These calculated values have been blurred a little, so none is exact

At the approximate HSE06 level, S on N's site next to Sc on Ga's site in wurtzite GaN shows a reaction energy gain for S_N(+1) + Sc_Ga(0) → S_N–Sc_Ga(+1) of -0.28 eV.